compound	symmetry	method	hole eff. mass [m_0]
C4H4N4O	No. 14	ML-r2SCAN+rVV10	6.8